Neural-network predictions (not first-principles results)

With ML-HSE06, we obtain for Sn2HgGeTe4 (P2/m) an estimated electronic band gap of 0.00 eV.